Calculated results with some random noise added

| Crystal | System | Theory | Result |
|---|---|---|---|
| monoclinic HfO2 | C_O-Y_Hf complex | approximate HSE06 | stabilization energy of the pair in C_O(+1) + Y_Hf(-1) → C_O–Y_Hf(0) 0.63 eV |
| silicon | As on Si's site next to Te on Si's site | approximate HSE06 | charge-neutral pair binding energy 1.2 eV |